# Machine-learning estimates for materials that may not exist

ML-r²SCAN+rVV10 predicts that a film of PrMg(110) (Pm3̄m) on HgF₂(110) (Fm3̄m) (remark: this method failed a lab check) has a work of separation of 5.33 J/m².
ML-r²SCAN+rVV10 gives a film of BP(110) (F4̄3m) on BiAlO₃(112̄0) (R3c) (remark: this method failed a lab check) a work of separation of 2.54 J/m².
ML-r²SCAN+rVV10 gives a film of YPt₃(111) (Pm3̄m) on FeP₂(010) (Pnnm) (remark: this method failed a lab check) a work of separation of 2.89 J/m².
ML-r²SCAN+rVV10 gives a film of TlInS₂(101̄0) (P6₃/mmc) on FeSi(100) (P2₁3) (remark: this method failed a lab check) a work of separation of 1.23 J/m².
ML-r²SCAN+rVV10 predicts that a film of BaNb₄O₆(001) (P4/mmm) on Y₂BiO₂(001) (I4/mmm) (remark: this method failed a lab check) has a work of separation of 1.93 J/m².
ML-r²SCAN+rVV10 gives a film of Ca₃AsN(110) (Pnma) on Si₂N₂O(100) (Cmc2₁), lattice match 2 (remark: this method failed a lab check) a work of separation of 2.69 J/m².
ML-r²SCAN+rVV10 predicts that P-3m1 Sm2O2Se(01-11) on Cmcm Sr2Ta2O7(010), fit 2 (remark: this method failed a lab check) has a work of separation of 0.76 J/m².
ML-r²SCAN+rVV10 gives a film of Ca(110) (Fm3̄m) on Ir(110) (Fm3̄m) (remark: this method failed a lab check) a work of separation of 3.64 J/m².
ML-r²SCAN+rVV10 predicts that P63/mmc TaS2(0001) on P63/mmc Mg(0001) (remark: this method failed a lab check) has a work of separation of 1.68 J/m².
ML-r²SCAN+rVV10 predicts that a film of RuO₂(100) (P4₂/mnm) on HfZrO₄(001) (P1̄) [baddeleyite (001)] (remark: this method failed a lab check) has a work of separation of 2.15 J/m².
ML-r²SCAN+rVV10 gives a film of YAg(110) (Pm3̄m) on Ni(110) (Fm3̄m) (remark: this method failed a lab check) a work of separation of 3.51 J/m².
ML-r²SCAN+rVV10 predicts that a film of Au(100) (Fm3̄m) on ZrRh₃(111) (Pm3̄m) (remark: this method failed a lab check) has a work of separation of 3.54 J/m².
ML-r²SCAN+rVV10 gives P42/mnm ZnF2(100) on F-43m BAs(110) (remark: this method failed a lab check) a work of separation of 1.59 J/m².
ML-r²SCAN+rVV10 gives P63/mmc V2GaC(0001) on P42/mnm MgTa2O6(100) (remark: this method failed a lab check) a work of separation of 2.31 J/m².
ML-r²SCAN+rVV10 predicts that a film of ErAuSn(110) (F4̄3m) on CuAlO₂(101̄0) (P6₃/mmc), lattice match 2 (remark: this method failed a lab check) has a work of separation of 1.22 J/m².
ML-r²SCAN+rVV10 gives P21212 Pd7Se4(100) on F-43m ZnS(110) (remark: this method failed a lab check) a work of separation of 1.00 J/m².
ML-r²SCAN+rVV10 predicts that a film of Ta₂C(0001) (P3̄m1) on CaSO₄(001) (Cmcm) (remark: this method failed a lab check) has a work of separation of 0.83 J/m².
ML-r²SCAN+rVV10 gives a film of LiTl(110) (Pm3̄m) on InGaSb₂(100) (P4̄m2) [zincblende (110)] (remark: this method failed a lab check) a work of separation of 0.97 J/m².
ML-r²SCAN+rVV10 predicts that a film of Hf(0001) (P6₃/mmc) on SrAg₅(0001) (P6/mmm) (remark: this method failed a lab check) has a work of separation of 2.90 J/m².
ML-r²SCAN+rVV10 gives Pm-3m SrTiO3(100) on Fd-3m ZnRh2O4(100) (remark: this method failed a lab check) a work of separation of 2.20 J/m².
ML-r²SCAN+rVV10 predicts that a film of Na(110) (Im3̄m) on Y₂Ti₂O₇(110) (Fd3̄m) (remark: this method failed a lab check) has a work of separation of 0.72 J/m².
ML-r²SCAN+rVV10 predicts that a film of Sn(101) (I4₁/amd) on Cu(110) (Fm3̄m), lattice match 2 (remark: this method failed a lab check) has a work of separation of 2.29 J/m².
ML-r²SCAN+rVV10 predicts that P63/mmc Ti2AlN(0001) on P6/mmm LaZn5(10-10) (remark: this method failed a lab check) has a work of separation of 3.73 J/m².
ML-r²SCAN+rVV10 gives a film of Au(111) (Fm3̄m) on AlN(112̄0) (P6₃mc) (remark: this method failed a lab check) a work of separation of 1.39 J/m².
ML-r²SCAN+rVV10 predicts that a film of ZnTe(110) (F4̄3m) on SrSb₂O₆(112̄0) (P3̄1m), lattice match 2 (remark: this method failed a lab check) has a work of separation of 0.80 J/m².
ML-r²SCAN+rVV10 predicts that a film of Cs₂HgO₂(110) (I4/mmm) on Sb₂Se₃(100) (Pnma) (remark: this method failed a lab check) has a work of separation of 0.28 J/m².
ML-r²SCAN+rVV10 gives a film of Ir₃Si₄(100) (Pnma) on NaInS₂(101̄4) (R3̄m) (remark: this method failed a lab check) a work of separation of 1.28 J/m².
ML-r²SCAN+rVV10 gives a film of MgPd(110) (Pm3̄m) on Si(111) (Fd3̄m), lattice match 2 (remark: this method failed a lab check) a work of separation of 2.59 J/m².
ML-r²SCAN+rVV10 gives a film of Nb₅N₆(101̄0) (P6₃/mcm) on AlP(110) (F4̄3m) (remark: this method failed a lab check) a work of separation of 2.27 J/m².
ML-r²SCAN+rVV10 gives a film of TmIn₃(100) (Pm3̄m) on ScGaN₂(110) (Pmc2₁) [wurtzite (10-10)] (remark: this method failed a lab check) a work of separation of 1.87 J/m².
ML-r²SCAN+rVV10 predicts that a film of CdTe(110) (F4̄3m) on TaS₃(102̄) (P2₁/m) (remark: this method failed a lab check) has a work of separation of 0.21 J/m².
ML-r²SCAN+rVV10 gives F-43m GaSb(110) on P63/mmc WSe2(0001) (remark: this method failed a lab check) a work of separation of 0.24 J/m².